Estimates, from a fitted model

compound | ML-estimated Debye temperature [kelvin]
LaGe2Pt = 281
Nd11Ni4Sb9 (space group Cmmm) = 237
HoGa4P12 = 406
BaMg3Sn2 = 273
LuAu2Ge = 169
Mo0.96Sm0.04 = 410
GaN2 = 701
SmMgAu = 200
IrSr3 = 156
Fe0.6825Ni0.2275Se2 = 352
Cd4Cu7P = 252
Hf2.58Ni2Sn0.42 = 288
Pt0.75Pd0.25 (space group Fm-3m) = 248
AlTaNbW = 331
GdB2Ga9 = 307
K0.96Rb0.04MnAs = 243
LuCu4Ge = 304
K2Re3Se6 = 156
GaAs0.99O0.01 = 338
PrNiNO = 337
La3Ir = 144
EuPSi = 313
Mn3Ge2Te6 (space group P-31c) = 156
GdPtAu = 191